Output of a DFT surrogate for possibly hypothetical materials

When molybdenum interstitial migration in monoclinic SrCaVMoO6 [P2_1, no. 4] (ion charge: 3, path: the easiest) is calculated with ML-r2SCAN+U on a learned potential's paths, the diffusion energy barrier is 1.12 eV.
When oxygen vacancy migration in monoclinic Sr2AmNbO6 [P2_1/c, no. 14] (ion charge: -2, path: the easiest) is calculated with ML-r2SCAN on a learned potential's paths, the diffusion energy barrier is 0.76 eV.
When nitrogen vacancy migration in tetragonal ditungsten nitride (W2N) [I4_1/amd, no. 141] (path: the easiest) is calculated with ML-r2SCAN on a learned potential's paths, the diffusion energy barrier is 1.98 eV.
When silver interstitial migration in orthorhombic AgBe2GaS4 [Pmn2_1, no. 31] (ion charge: 1, path: the easiest) is calculated with ML-r2SCAN on a learned potential's paths, the diffusion energy barrier is 0.19 eV.